Learned estimates of DFT results for known or invented materials (not simulated directly)

| formula | symmetry | method | bulk modulus B0 [GPa] |
|---|---|---|---|
| RbSr2TaN6 | P-3c1 | ML-r2SCAN meta-GGA | 55 |
| DyZr2Ga4Si4Ag | P4/mmm | ML-r2SCAN meta-GGA | 104 |